# Neural-network predictions for real and hypothetical materials (not calculations)

Ca2P6O17 in P2_1, #4, V_Ca migration, ion charge: 2, path: the easiest; ML-r2SCAN on a learned potential's paths; E_mig 1.82 eV
Sc5Ag10Sn3S12 in P-3m1, #164, diffusion of interstitial S, path: the easiest; ML-r2SCAN on a learned potential's paths; E_mig 0.73 eV
Pb3Ti2O7 in Imm2, Ti migration by the vacancy mechanism, charge: 2, path: the easiest; ML-r2SCAN on a learned potential's paths; E_mig 2.43 eV
SnO in Pbcm, #57, V_Sn migration, ion charge: 2, path: the easiest; ML-r2SCAN+rVV10 on a learned potential's paths; E_mig 0.62 eV